Machine-learning estimates, not calculations

With ML-r2SCAN+rVV10, we obtain for the Ta2B(101)/Pd(100) interface a work of separation W_sep of 5.34 J/m2.
Calculations on the Mo3B2(201)/Sr3P4(100) interface with ML-r2SCAN+rVV10 (remark: this method failed a lab check: work of separation) yield a work of separation W_sep of 2.34 J/m2.
Calculations on the CoB(210)/Nb4O5(100) interface with ML-r2SCAN+rVV10 yield a work of separation W_sep of 3.58 J/m2.
Calculations on the ScSe(100)/DyNiSb(100) interface with ML-r2SCAN+rVV10 (remark: this method failed a lab check: work of separation) yield a work of separation W_sep of 1.48 J/m2.
Calculations on the Hf3Te2(001)/fcc Co(111) interface with ML-r2SCAN+rVV10 yield a work of separation W_sep of 1.01 J/m2.
Calculations on P-3m1 Ni2In3(10-10) on R-3c CaCO3(0001) with ML-r2SCAN+rVV10 (remark: this method failed a lab check: work of separation) yield a work of separation W_sep of 0.62 J/m2.
With ML-r2SCAN+rVV10, we obtain for the DyH2(111)/HfRu(110) interface a work of separation W_sep of 2.39 J/m2.
With ML-r2SCAN+rVV10, we obtain for the Ir3Ge7(100)/Ni(100) interface a work of separation W_sep of 3.54 J/m2.